1. Na2SrPbBr6 (P2): ML-r2SCAN and r2SCAN+rVV10 ε∞ 3.31
2. rhombohedral KLaO2(0001) on a monoclinic As2Te3(001) substrate, coincidence cell 2: ML-r2SCAN+rVV10 with HSE06 band edges ΔEv (film relative to the substrate) -0.09 eV
3. largely disordered CrHf on amorphous HfO2: ML-r2SCAN meta-GGA (remark: a learned potential made the glass; this method failed a lab check) metal gate effective work function 3.56 eV
4. Os1 Sn3 (Cmce): ML-r2SCAN meta-GGA shear modulus μ 54 GPa